Learned estimates of DFT results for materials that may not exist (not calculations)

Ag6NiBr12 (R-3); ML-r2SCAN+U+rVV10; root-mean-square Fermi velocity: 1.46 ×10⁵ m/s